Estimated by a model fitted to DFT

With surrogate r2SCAN+rVV10, we obtain for niobium-tin(110) on a Cu$_{2}$SiS$_{3}$(010) substrate (remark: this method failed a lab check: work of separation) a work of separation of 3.5 J/m^2.
Calculations on ruthenium diantimonide (110) on a magnesium fluoride (110) substrate with surrogate r2SCAN+rVV10 yield a work of separation of 0.3 J/m^2.
Calculations on yttrium orthosilicate (10$\bar{1}$) on an AgScO$_{2}$(01$\bar{1}$2) substrate with surrogate r2SCAN+rVV10 yield a work of separation of 1.1 J/m^2.
With surrogate r2SCAN+rVV10, we obtain for Pnma NaMgF3(010) on Fm-3m Cs2TeBr6(100) a work of separation of 0.2 J/m^2.
Calculations on Pm-3n V3Sb(110) on Fm-3m PbF2(110) with surrogate r2SCAN+rVV10 (remark: this method failed a lab check: work of separation) yield a work of separation of 2.3 J/m^2.
With surrogate r2SCAN+rVV10, we obtain for Y(0001) on Na2O(111) (antifluorite structure) (remark: this method failed a lab check: a work of adhesion's change between two substrates) a work of separation of 0.7 J/m^2.
With surrogate r2SCAN+rVV10, we obtain for titanium diselenide (0001) on a Zr$_{2}$Ni(101) substrate a work of separation of 2.1 J/m^2.
With surrogate r2SCAN+rVV10, we obtain for iron(100) on a copper gallium telluride (110) substrate (remark: this method failed a lab check: work of separation) a work of separation of 2 J/m^2.
With surrogate r2SCAN+rVV10, we obtain for dysprosium(0001) on a magnesium germanide (110) substrate (remark: this method failed a lab check: work of separation) a work of separation of 1.8 J/m^2.
Calculations on zirconium(10$\bar{1}$0) on a BaPd(010) substrate with surrogate r2SCAN+rVV10 yield a work of separation of 1.8 J/m^2.
Calculations on V$_{3}$Sb(100) on a palladium ditelluride (0001) substrate with surrogate r2SCAN+rVV10 yield a work of separation of 2.4 J/m^2.
Calculations on LaZn$_{5}$(11$\bar{2}$1) on an AlB2-type yttrium disilicide (11$\bar{2}$0) substrate with surrogate r2SCAN+rVV10 yield a work of separation of 1.8 J/m^2.
With surrogate r2SCAN+rVV10, we obtain for Zr$_{3}$GeO$_{8}$(001) on a ZnO$_{2}$H$_{2}$(001) substrate a work of separation of 1.6 J/m^2.
With surrogate r2SCAN+rVV10, we obtain for P4mm BaTiO3(100) on C2/m Sb2AsS2(20-1) a work of separation of 0.5 J/m^2.
With surrogate r2SCAN+rVV10, we obtain for Pm-3m ScPt(111) on I41md NbAs(101) a work of separation of 2.6 J/m^2.
With surrogate r2SCAN+rVV10, we obtain for P4/mbm YB4(001) on I41md NbAs(001) a work of separation of 4.5 J/m^2.